Crystal	Symmetry	Method	Spin-orbit-induced spin splitting in the valence band [meV]
SnSrF4	Fd-3m, No. 227	ML-r2SCAN + spin-orbit coupling	0.00
Cs2RbLu3F12	R-3m, No. 166	ML-r2SCAN + spin-orbit coupling	0.00
KSrLaCl6	P3, No. 143	ML-r2SCAN + spin-orbit coupling	0.36
RbK(BH4)2	R-3m	ML-r2SCAN + spin-orbit coupling	0.00
Rb3AsSe4	Pnma, No. 62	ML-r2SCAN + spin-orbit coupling	0.00
LuAgSe2	P-3m1, No. 164	ML-r2SCAN + spin-orbit coupling	0.00
Tl2ZrCl4F2	P212121, No. 19	ML-r2SCAN + spin-orbit coupling	0.32
Ra3CdSi2O8	P-3m1, No. 164	ML-r2SCAN + spin-orbit coupling	0.00
C15H12AuVO2	P-1	ML-r2SCAN + spin-orbit coupling	0.00
Rb2CSi3O9	P63/m, No. 176	ML-r2SCAN + spin-orbit coupling	0.00
ordered Lu2Zr0.5Ti0.5O5	Cc, No. 9	ML-r2SCAN + spin-orbit coupling	3.77
KInS	C2/m, No. 12	ML-r2SCAN + spin-orbit coupling	0.00
CaNiHf2O7	Cmcm	ML-r2SCAN + spin-orbit coupling	0.00
K2S	Fm-3m, No. 225	ML-r2SCAN + spin-orbit coupling	0.00
ordered Be2PI4.5Cl4.5	R-3m, No. 166	ML-r2SCAN + spin-orbit coupling	0.00
C24H14O4	P-1, No. 2	ML-r2SCAN + spin-orbit coupling	0.00
Sr16Re6O37	C2/m, No. 12	ML-r2SCAN + spin-orbit coupling	0.00
Ti9H12C3SN8O3	P21/c, No. 14	ML-r2SCAN + spin-orbit coupling	0.00
Na2ZnThS4	P2/m, No. 10	ML-r2SCAN + spin-orbit coupling	0.00
AlMoO4	C2/m, No. 12	ML-r2SCAN + spin-orbit coupling	0.00
C12H14N2O3Se	P-1	ML-r2SCAN + spin-orbit coupling	0.00
C10H10BrNO3	P21, No. 4	ML-r2SCAN + spin-orbit coupling	0.17
C21H17ClBaP3O2	P1	ML-r2SCAN + spin-orbit coupling	0.15
BaUON2	P4/nmm, No. 129	ML-r2SCAN + spin-orbit coupling	0.00